Approximate values: calculated results with some random noise added.

For the segregation energy from bulk Si of Pb substituting for Ge or Si at the Si0.5Ge0.5/Si(001) heterointerface (1.69·10¹⁴ at./cm²) (remark: the alloy is an ordered stand-in), approximate HSE06 yields about -0.05 eV.
The predicted work of separation W_sep for R-3c Al2O3(0001) on R-3m RbNdS2(0001), using approximate r2SCAN+rVV10, is 0.1 J m-2.
Approximate HSE06 + SOC predicts the valence band offset of GaSb with respect to In0.625Ga0.375As0.8125Sb0.1875 for GaSb/In0.625Ga0.375As0.8125Sb0.1875 on GaSb(001) to be about 0.28 eV.
Property: energy difference, interfacial interstitial minus principal interface site; system: an interstitial copper atom at the interface of Al0.5Ga0.5As grown on (001)-oriented GaAs (1.56·10¹⁴ at./cm²); approximate r2SCAN value: 0.0 eV.
Method: approximate r2SCAN; property: energy difference ΔE (Si site in the bulk-like region of Si0.5Ge0.5 minus main interfacial site); structure: Ga substituting for Ge or Si at the Si0.5Ge0.5/Si(110) heterointerface (1.19·10¹⁴ at./cm²) (remark: the alloy is an ordered stand-in); value: 0.0 eV.
System: the Se impurity in W at T = 800 K; functional: approximate r2SCAN; intergranular segregation free energy: -1.74 eV.
Turning to a C dopant on a N site next to H in an interstitial position (C_N–H_i) in w-aluminum nitride, the approximate PBE0 (0/2-) level relative to the valence band maximum amounts to 5.40 eV.
Estimated diffusivity activation energy EA for Ti migration by the vacancy mechanism in W (Im-3m, bcc, on W's site, paired with a vacancy of W) (approximate r2SCAN): 5.19 eV.
Applied to monolayer MoSi2N4 stacked on monolayer Mo0.25W0.75Te2 (remark: this method failed a lab check: barrier for holes), approximate r2SCAN+rVV10 with HSE06 band edges gives the valence band offset of Mo0.25W0.75Te2 with respect to MoSi2N4 as 1.06 eV.
The table lists the approximate HSE06 Eb for neutral defects (positive if bound) for As on a lattice site next to S on a lattice site (As_Si–S_Si) in diamond cubic silicon (Fd-3m) as about 1.6 eV.
